Surrogate-model predictions

Task: estimate the ML-HSE06 result for the 1NN complex of substitutional Sc on the Zn site with the Ni interstitial in cubic ZnTe (remark: shallow levels aren't counted).
Answer: +1/-1 level, VBM-referenced 1.93 eV